1. Si3As2S3 in #14: ML-r2SCAN meta-GGA electronic part of the relative permittivity (ε_el) 5.88